Estimates from a network trained on simulations for possibly hypothetical materials (not calculations).

[ML-r²SCAN+rVV10] rutile RuO₂(101) deposited on fcc Ag(110): contact potential = 1.00 eV
[ML-r²SCAN+rVV10] β-Mn-type Mo₃Al₂C(100) deposited on trigonal Ag₂F(011̄1): contact potential = -0.39 eV
[ML-r²SCAN+rVV10] L12 HfIr₃(100) deposited on tetragonal MnGa(001): contact potential = 1.12 eV
[ML-r²SCAN+rVV10] hexagonal TaSi₂(0001) deposited on MAX-phase V₂GaC(0001): contact potential = -0.55 eV